Estimates, from a fitted model

# ML-estimated band gap [eV]; ML-estimated thermal conductivity [W/(m K)]
NaSi0.6Al2.4Se5 is 3.39 1.2
InSnSbO4 (Pnma) is 2.59 2.1
Sb2AsS1.6Se0.4 is 0.98 0.8
FePSe is 0.29 13
BaLi6GaPSe8 is 2.27 1.0
Zn0.93Mn0.07S is 3.51 7.4
Ni2ZnCoO4 is 3.02 6.5
Fe0.119Ba0.051ZrSe2 is 0.67 1.9
Cd0.92Hg0.08Cl (F-43m) is 3.22 0.72
Na3PS3 is 3.47 1.4
Al4Cd2Bi2Se11 is 1.76 0.70
Ca3Se2F2 is 3.97 3.4
Ga0.99Si0.01S is 2.57 9
LiSbTe2P4Se6 is 1.54 0.8
BAs0.9P0.1 is 1.82 320
CdCuH8Br4O4 is 2.68 1.6
Ba2B2S5 is 3.49 1.2
SrNiSiO4 is 4.25 3.3
Eu3In2P3.3Sb0.7 is 0.40 1.9
AlGaSeS2 is 3.14 1.9
AgSn0.63Sb0.37Se2 is 0.78 0.34
SrLi0.9Ag0.1Sb is 1.15 1.8
Rb2Sn0.99Fe0.01I5.99 is 1.33 0.45
PbTi0.3Ir0.7O3 is 0.90 1.6